Surrogate-model predictions

| formula | system | method | binding energy of the complex (Be_Ga⁻¹ + Lu_Ga⁰ -> (Be_Ga-Lu_Ga)⁻¹, isolated defects minus complex) [eV] |
|---|---|---|---|
| AsGa | lutetium–beryllium defect pair (Lu_Ga–Be_Ga) | ML-estimated HSE06 | 0.1 |